# A fitted model's guesses

With ML-r2SCAN with HSE06 band edges, we obtain for Sc5Si3 on a BeTe(001) substrate (remark: this method failed a lab check) an electron barrier of 1.31 eV. Calculations on Zn8Te7Se [No. 216] (evaluated at temperature T = 300 K) with ML-r2SCAN+rVV10 yield an isotopically pure lattice thermal conductivity of 12.9 W/(m K). Calculations on amorphous Hf76Y16La8 oxide with ML-r2SCAN with HSE06's shift (remark: a learned potential made the glass; this method failed a lab check) yield an estimated Tauc gap of 5.51 eV. With ML-r2SCAN, quasi-harmonic to first order, we obtain for CaPt2Cl6 [Pa-3] a mean linear thermal expansion at 300 K by r2SCAN of 20.4 10⁻⁶/K.